Compound  Symmetry  Functional  Bulk modulus K [GPa]
Mg2Hf3Ca  R-3m  ML-r2SCAN meta-GGA  57